Estimated by a model fitted to DFT

HfZrO4 [Pc], Zn-on-Zr substitution as a nearest neighbour of the Mg-on-Hf substitution, an ordered alloy
functional: ML-estimated HSE06
remark: shallow levels aren't counted
thermodynamic charge transition level (-1/-2) from the valence band: 1.38 eV

monoclinic HfO2, fluorine at an oxygen site next to a silicon atom occupying an oxygen site
functional: surrogate HSE06
remark: shallow levels aren't counted
transition level above valence band (+3/+1): 2.65 eV

silicon, Bi substituting for Si paired with a Mn atom at an interstitial site
functional: ML-predicted HSE06
remark: shallow levels aren't counted
(+2/+1) level measured from the valence band maximum: 0.63 eV